crystal & symmetry & functional & remark & result \\
\hline
Cs$_{4}$S$_{2}$V$_{2}$O$_{13}$ & P3m1, no. 156 & ML-r²SCAN & - & hole effective mass m$_{p}$* 18 mₑ \\
Fm-3m Rh(100) on Pnma CaZrO3(010) & - & ML-r2SCAN+rVV10 with HSE06 band edges & this method failed a lab check & Φ$_{Bn}$ 2.6 eV \\